## Sc2ZrGa2 [P4/mbm]
ML-DFT-r2SCAN results
D(EF): 0.8 per eV per atom

## Co2RbSe2 [I4/mmm, No. 139]
ML-rev-vdW-DF2 results
D_calc: 5.8 g/cc